| compound | symmetry | method | shear modulus of elasticity [GPa] |
|---|---|---|---|
| Mo3 Ta1 | P2/m | ML-r²SCAN | 115 |